To the reader: each result here is what a machine-learned model estimates the named functional would give, not a calculation or measurement. Some random noise has been added.

Note that the ML-DFT-HSE06 binding energy (positive if they attract) (between neutral defects) for Ba on In's site next to interstitial Sc in InGaZnO4 (P2/m, an ordered alloy) is about 3.6 eV.
Evaluating the binding energy Eb (neutral pair from neutral constituents, positive means attraction) for N_i-F_i in InGaZnO4 (P2/m, ordered alloy) with ML-DFT-HSE06 gives 2.62 eV.
Using ML-DFT-HSE06, we find that the binding energy E<sub>b</sub> for neutral pair from neutral constituents (energy released on pairing) for an interstitial vanadium atom complexed with an interstitial Zr atom in c-boron nitride is about 3.1 eV.
System: a pair made of phosphorus-site antimony and a nitrogen interstitial defect in zincblende InP; functional: ML-DFT-HSE06; E_bind (positive if bound) for neutral pair from neutral constituents: 0.3 eV.
Property: binding energy (positive if they attract) (between neutral defects); system: the Co(i)-Mn(i) complex in C-type yttrium sesquioxide; ML-DFT-HSE06 value: 1.3 eV.
With ML-DFT-HSE06, the pair binding energy (neutral charge states, negative if unbound) for the nearest-neighbour pair of selenium substituting for S and one lithium atom adsorbed on the sheet in ML MoS₂ is 0.5 eV.
Note that the ML-DFT-HSE06 association energy for neutral defects (positive = bound) for a defect pair of a chromium interstitial defect and a silicon vacancy (Crᵢ–V(Si)) in 4H-SiC is 9.2 eV.
We consider the Te monovacancy immediately neighbouring the chromium-on-Te substitution in ML MoTe₂, for which the ML-DFT-HSE06 binding energy (separated minus paired, all defects neutral) is 0.5 eV.
At the ML-DFT-HSE06 level, the complex binding energy (energy cost of separating the pair) for neutral defects for arsenic on the nitrogen site adjacent to palladium on the aluminum site (As$_{N}$–Pd$_{Al}$) in AlN is 2.8 eV.
For an adsorbed cobalt atom adjacent to an added boron atom on top of the layer in ML WSe₂, the ML-DFT-HSE06 neutral-pair binding energy is 1.4 eV.
For a vacant B site paired with a Ru substitutional on B in cubic boron nitride (F-43m), the E_bind for neutral pair from neutral constituents (isolated defects minus complex) at the ML-DFT-HSE06 level of theory is 2.8 eV.
Question: For one arsenic atom in place of a host W atom as a nearest neighbour of an adsorbed chromium atom in ML WS₂, what is the pairing energy (isolated neutral defects minus neutral pair, positive if bound) in ML-DFT-HSE06? Answer: 5.14 eV.
Applied to nitrogen occupying one S site and antimony on the S sublattice side by side in ML WS₂ (remark: all defects neutral), ML-DFT-HSE06 gives the pairwise binding energy as about 0.8 eV.
Our ML-DFT-HSE06 estimate of the binding energy for neutral defects (> 0 is attractive) for a complex of an oxygen monovacancy and vanadium replacing titanium in antiferrodistortive strontium titanium trioxide is 0.4 eV.
ML-DFT-HSE06 puts the pair binding energy (neutral defects, positive = bound) for Al on W's site next to Cd on W's site in 2H-WSe2 (P63/mmc) at about 0.82 eV.
Q: What is the ML-DFT-HSE06 association energy (energy released on pairing, with all species neutral) for a pair of adjacent defects in ML WS₂ comprising silicon substituting for W and bromine substituting for S? A: 3.11 eV.
